Surrogate-model predictions

## diamond, first-neighbour pair formed by Sn occupying one C site and one Ni atom in an interstitial position
ML-estimated HSE06 results
remark: shallow levels aren't counted
thermodynamic 0/-1 level above the valence band: 4.18 eV

## HfZrO4 (space group Pc), nearest-neighbour pair of Sc at a site normally held by Zr and Si on the Hf sublattice, an ordered alloy
ML-estimated HSE06 results
remark: shallow levels aren't counted
transition level above valence band (-1/-2): 5.07 eV

## α-quartz SiO2, interstitial Li and the Si-on-O substitution side by side
ML-predicted HSE06 results
remark: shallow levels aren't counted
thermodynamic charge transition level (+3/+2) from the valence band: 1.58 eV

## ferroelectric orthorhombic HfO2, N atom at an interstitial site beside Lu on the Hf site
surrogate HSE06 results
remark: shallow levels aren't counted
0/-1 thermodynamic level (from VBM): 2.77 eV